FeReTb in Cmcm, orthorhombic, (011) slab by ML-r²SCAN => γ_surf 1.9 J m-2
LiRb2AsF6 in Pmmn, orthorhombic by ML-r²SCAN => formation energy per atom -2.7 eV atom⁻¹
Cu3NiO9As2 in P1, triclinic, Cu/Ni site exchange, charge: 0 by ML-r2SCAN+U => antisite pair formation energy (nearby sites) 0.4 eV
Mn3Rb4Cs2Si3S12 in I4/mmm, tetragonal by ML-r2SCAN+rVV10 (remark: without LO-TO splitting) => highest phonon wavenumber at q = 0 (without LO–TO splitting) 572 cm^-1